crystal  space group  functional  remark  highest phonon wavenumber at q = 0 (without LO–TO splitting) [cm-1]
kesterite Ag₂ZnSiS₄  -  ML-r²SCAN  without LO-TO splitting  490
VPO5  P212121  ML-HSE  without LO-TO splitting  1230
lanthanum protactinium oxide LaPaO₄  P4₃2₁2  ML-r²SCAN  without LO-TO splitting  649
Y₆C₃Te  P1  ML-r²SCAN  without LO-TO splitting  483
Dy₃Bi₆Te₄S₈I₃  Ama2  ML-r²SCAN  without LO-TO splitting  298
Cu2Be13Te14  R3m  ML-r²SCAN+rVV10  without LO-TO splitting  576
magnesium iron vanadium oxide Mg₁₄FeVO₁₆  Pmmm  ML-r²SCAN+U  without LO-TO splitting  638
Ba₂CS₄  P2₁/c  ML-r²SCAN+rVV10  without LO-TO splitting  890
SrMg3Hg9Te14  I-42m  ML-r²SCAN+rVV10  without LO-TO splitting  263
magnesium zinc nickel sulfide MgZnNiS₃  P3m1  ML-HSE  without LO-TO splitting  389
KRb3Li4Cl8  P-6c2  ML-r²SCAN+rVV10  without LO-TO splitting  410
strontium zirconium oxide Sr₂Zr₃O₈  C2/m  ML-r²SCAN+rVV10  without LO-TO splitting  657
BaAl₄GeTe₈  C2  ML-r²SCAN  without LO-TO splitting  356
KBiNb4O4F16  Pnn2  ML-r²SCAN0  without LO-TO splitting  1033
Ca2PrNdB2O8  Pmma  ML-r²SCAN+U  without LO-TO splitting  1270
InGa₄As₄P  R3m  ML-r²SCAN  without LO-TO splitting  340
actinium nickel plutonium oxide AcNiPuO₆  P312  ML-r²SCAN+U  without LO-TO splitting  681
Eu3Ge5P9Pd3Se17  Fddd  ML-PBEsol+U  without LO-TO splitting  460
FeTeW2O8  P-1  ML-PBEsol+U  without LO-TO splitting  913
Y-Mn-Ni compound Y₂Mn₃Ni  P3  ML-r²SCAN  without LO-TO splitting  240
YIn3Ni2Te8  C2/c  ML-r²SCAN+rVV10  without LO-TO splitting  211
Sr₃NiSb₂O₉  C2/c  ML-r²SCAN+U  without LO-TO splitting  785
AcNbN3  P1  ML-r²SCAN  without LO-TO splitting  883
La4Zn3O9  P21/c  ML-r²SCAN+rVV10  without LO-TO splitting  657